NaBS$_2$ (R$\bar{3}$) | ML-HSE | electronic permittivity 3.6
Ti$_2$PbO$_5$ (Pnma) | ML-r²SCANh | electronic permittivity 4.8